Machine-learning estimates for known or invented materials (not simulated directly):

We ran ML-r2SCAN+rVV10 on Pm-3m KMnF3(100) on P-4m2 AlGaAs2(001) [zincblende (100)] (remark: this method failed a lab check) and found that its W_sep is 0.8 J m⁻².

We ran ML-r2SCAN+rVV10 on NbAs(001) (I41md) deposited on CaIn2P2(10-10) (P63/mmc) (remark: this method failed a lab check) and found that its W_sep is 1.9 J m⁻².

We ran ML-r2SCAN+rVV10 on Te(10-10) (P3121) deposited on Cu2HgSiS4(010) (Pmn21) (remark: this method failed a lab check) and found that its W_sep is 0.3 J m⁻².

We ran ML-r2SCAN+rVV10 on InTe(111) (Fm-3m) deposited on MgSb2O6(100) (P42/mnm) (remark: this method failed a lab check) and found that its W_sep is 1.0 J m⁻².

When Si3Ge(210) (P-4m2) [diamond structure (310)] deposited on Ca2V2O7(101) (P-1) is calculated with ML-r2SCAN+rVV10 (remark: this method failed a lab check), the W_sep is 1.1 J m⁻².

When CdTe(100) (F-43m) deposited on WSi2(001) (I4/mmm), coincidence cell 2 is calculated with ML-r2SCAN+rVV10 (remark: this method failed a lab check), the W_sep is 1.2 J m⁻².

We ran ML-r2SCAN+rVV10 on Ta(100) (Im-3m) deposited on BaMg2P2(0001) (P-3m1) (remark: this method failed a lab check) and found that its W_sep is 2.0 J m⁻².

We ran ML-r2SCAN+rVV10 on TbHg(110) (Pm-3m) deposited on MgTe(10-10) (P63mc) (remark: this method failed a lab check) and found that its W_sep is 1.0 J m⁻².

We ran ML-r2SCAN+rVV10 on SrHg(110) (Pm-3m) deposited on TeO2(110) (P41212) (remark: this method failed a lab check) and found that its W_sep is 2.5 J m⁻².

When GdGaO3(100) (Pnma) deposited on BaGeO3(001) (P212121) is calculated with ML-r2SCAN+rVV10 (remark: this method failed a lab check), the W_sep is 1.1 J m⁻².

We ran ML-r2SCAN+rVV10 on Pd(100) (Fm-3m) deposited on Cu2ZnSnS4(001) (I-4) (remark: this method failed a lab check) and found that its W_sep is 2.3 J m⁻².

We ran ML-r2SCAN+rVV10 on GaSb(100) (F-43m) deposited on Mg3NF3(100) (Pm-3m) (remark: this method failed a lab check) and found that its W_sep is 0.7 J m⁻².

We ran ML-r2SCAN+rVV10 on LaPb3(110) (Pm-3m) deposited on LaFeO3(100) (Pnma) (remark: this method failed a lab check) and found that its W_sep is 1.4 J m⁻².

We ran ML-r2SCAN+rVV10 on PbSe(110) (Fm-3m) deposited on InSb(110) (F-43m) (remark: this method failed a lab check) and found that its W_sep is 0.8 J m⁻².

We ran ML-r2SCAN+rVV10 on P-3m1 BaMg2P2(0001) on F-43m CuBr(100) (remark: this method failed a lab check) and found that its W_sep is 1.0 J m⁻².

When Li2CN2(101) (I4/mmm) deposited on Cu2HgSiTe4(103) (I-42m) is calculated with ML-r2SCAN+rVV10 (remark: this method failed a lab check), the W_sep is 0.4 J m⁻².